# ML estimates for possibly hypothetical materials (not calculations)

SrTiOF4 (Pbcm) by ML-r²SCAN → reflectance below the gap 0.065